# Neural-network predictions for possibly hypothetical materials

[ML-DFT-r2SCAN] tetragonal Co2CuIn7(112) surface (I4/mmm): surface energy = 0.82 J/m²
[ML-r2SCAN+rVV10] Pb2TiO5 (Ima2), (211) surface: surface energy = 0.90 J/m²
[ML-DFT-r2SCAN] Mo (I-43m), dilute Ca solute: E_sol relative to the pure solute element = 2.99 eV
[ML-r2SCAN+rVV10 with HSE06 band edges] tetragonal AgCd2AlTe4 (I-42m), Ag-on-Cd antisite (AgCd) (remark: further charges may be stable): (0/−) thermodynamic transition level above the valence band edge = 0.20 eV